Neural-network predictions (not simulated directly)

potassium hexafluoroarsenate(V) (KAsF6) (space group R-3), arsenic-site oxygen by ML-DFT-HSE06 (remark: further charges may be stable) -> transition level above valence band (0/-1) 4.53 eV
In2AsP (110) covered by Re by ML-DFT-r2SCAN -> interface energy 1.23 J/m²